Rough figures, taken from calculations and perturbed at random

* YOF [R-3m], C migration by the interstitial mechanism, rhombohedral, charge -2: approximate r2SCAN (remark: At the highest saddle the closed shell isn't the lowest electronic state) migration barrier (within the (0 0 1) plane) 2.6 eV
* 2H-MoS2, substitutional phosphorus impurity at the sulfur site neighboring a hydrogen interstitial defect: approximate HSE06 binding energy (positive if they attract) (Fermi level at the conduction band's bottom) 1.1 eV
* HfO2 [No. 29], substitutional carbon impurity at the oxygen site neighboring a substitutional fluorine impurity at the oxygen site: approximate HSE06 binding energy (positive if they attract) (C_O(0) + F_O(+1) → C_O–F_O(+1)) 0.14 eV
* ZnO, substitutional aluminum impurity at the zinc site neighboring a substitutional sulfur impurity at the oxygen site: approximate HSE06 binding energy (positive if they attract) (Al_Zn(+1) + S_O(0) → Al_Zn–S_O(+1)) -0.5 eV